Estimates, from a fitted model

For each compound: ML-estimated E_g [eV]; ML-estimated volume per atom V₀ [Å³]; ML-estimated Debye temperature [kelvins]
Ag₃Sb₀.₈As₀.₂S₃ (#161): 1.96, 21.8, 130
NaSeI₃: 1.53, 37.1, 120
ZnSc₂Se₃O: 1.60, 20.0, 290
Zn₀.₉₇Ca₀.₀₃O: 3.28, 12.19, 420
Cu₀.₀₀₈Ag₀.₀₀₂In₂S₃ (#62): 2.03, 22.8, 250
GaAs0.24Sb0.76: 0.66, 26.9, 280
Zn₀.₈₅Mn₀.₁₅Ga₂Se₄: 2.41, 24.1, 250
FeMnCe₂O₆: 1.15, 12.14, 420
CoAsS₃: 1.48, 19.11, 260
TlPHgS₄: 2.55, 24.9, 160
Al₀.₉Ga₀.₁N (#186): 5.67, 10.57, 890
Cs₂SnI₂.₃₇Br₃.₆₃: 1.91, 39.3, 110
GdCsO₂: 4.41, 19.42, 280
Tl₂ZnS₄Ge: 2.38, 24.2, 190
Cs₃P: 1.05, 43.2, 110
MgSi₂Ag₄Te₆: 1.35, 28.1, 160
Ga₀.₁ZnO₀.₉: 2.84, 12.28, 410
Ba2(Se2S5)(SeS3): 2.28, 26.9, 190
Cu2Ga0.08Ge0.92Se3: 1.12, 21.7, 240
Al₀.₄Ga₀.₆I₃O₉: 4.05, 14.49, 260
Eu2AlCrO6: 2.33, 11.03, 510
Cd0.19Zn0.81S: 3.25, 20.7, 310
EuAg2SnS4: 1.87, 23.4, 190
Mn₀.₁₅Cd₀.₈₅S: 2.57, 23.9, 210